Estimates, from a fitted model

For each compound: ML-estimated Debye temperature [K]; ML-estimated average atomic volume [Å³]
RuPd7 | 300, 14.61
CeOs4Ge12 | 340, 17.08
LaNiSn5 | 236, 24.3
Sn0.083Pt0.917 (Fm-3m, no. 225) | 218, 15.41
TaCu2 | 333, 13.64
BaAu2Al9 (P6/mmm) | 346, 19.64
GdOs2B2 | 328, 14.29
HfNbPd | 246, 18.00